CuPF6 in Fm-3m, (110) surface, from the bulk band edges; ML-r²SCAN; ionisation energy: 5.9 eV